Hf2CoCu3 [P4mm] was studied in ML-r2SCAN meta-GGA, where its plasma frequency along the direction where it is highest equals 3.63 eV. Within ML-r2SCAN meta-GGA, Nb14FeIr [P4/mmm] is found to have a plasma frequency along the direction where it is highest of 6.14 eV. Ta2C3 [R-3c, #167] was studied in ML-r2SCAN meta-GGA, where its plasma frequency along the direction where it is highest equals 4.82 eV. Al3ScHf4YC3 [Cmcm, #63] was studied in ML-r2SCAN meta-GGA, where its plasma frequency along the direction where it is highest equals 3.83 eV. SrCo3Si2 [P63/mmc] was studied in ML-r2SCAN meta-GGA, where its plasma frequency along the direction where it is highest equals 4.75 eV. Within ML-r2SCAN meta-GGA, TaNbBa3 [C2/c, #15] is found to have a plasma frequency along the direction where it is highest of 2.12 eV. Within ML-r2SCAN meta-GGA, Pt8TiCr3Cu2 [Fmmm, #69] is found to have a plasma frequency along the direction where it is highest of 3.10 eV. Tm2TaCa6 [Immm, #71] was studied in ML-r2SCAN meta-GGA, where its plasma frequency along the direction where it is highest equals 2.02 eV. GaSrSi [P-6m2, #187] was studied in ML-r2SCAN meta-GGA, where its plasma frequency along the direction where it is highest equals 4.58 eV. Within ML-r2SCAN meta-GGA, Mo2In3Ba8 [Cmmm, #65] is found to have a plasma frequency along the direction where it is highest of 1.94 eV. Within ML-r2SCAN meta-GGA, BaCo3Y2P4 [P-4m2, #115] is found to have a plasma frequency along the direction where it is highest of 3.69 eV. Within ML-r2SCAN meta-GGA, Mn2WPt [P4/mmm, #123] is found to have a plasma frequency along the direction where it is highest of 4.97 eV. Pt3Ir4InNb2Mg4 [P4/mmm, #123] was studied in ML-r2SCAN meta-GGA, where its plasma frequency along the direction where it is highest equals 4.73 eV. NiBaAs2 [Fmm2, #42] was studied in ML-r2SCAN meta-GGA, where its plasma frequency along the direction where it is highest equals 4.35 eV. Ir4NiNb [Cmmm, #65] was studied in ML-r2SCAN meta-GGA, where its plasma frequency along the direction where it is highest equals 5.53 eV. Ti2InAl [P4/mmm] was studied in ML-r2SCAN meta-GGA, where its plasma frequency along the direction where it is highest equals 4.34 eV. Within ML-r2SCAN meta-GGA, Ir2Mg2P [P4/mbm, #127] is found to have a plasma frequency along the direction where it is highest of 5.77 eV. ZrTi3As2P2 [P3m1] was studied in ML-r2SCAN meta-GGA, where its plasma frequency along the direction where it is highest equals 2.77 eV. Mg2Mn3La2 [C2/m, #12] was studied in ML-r2SCAN meta-GGA, where its plasma frequency along the direction where it is highest equals 2.27 eV. AgCu8 [I4/mmm, #139] was studied in ML-r2SCAN meta-GGA, where its plasma frequency along the direction where it is highest equals 8.59 eV. Within ML-r2SCAN meta-GGA, W16Zr21Hf3 [R-3m, #166] is found to have a plasma frequency along the direction where it is highest of 3.03 eV. HfPd5Sb [R3m] was studied in ML-r2SCAN meta-GGA, where its plasma frequency along the direction where it is highest equals 3.44 eV. Within ML-r2SCAN meta-GGA, Rh13Fe3 [Amm2, #38] is found to have a plasma frequency along the direction where it is highest of 3.77 eV. Ca2YZrP4 [P2/m] was studied in ML-r2SCAN meta-GGA, where its plasma frequency along the direction where it is highest equals 3.21 eV.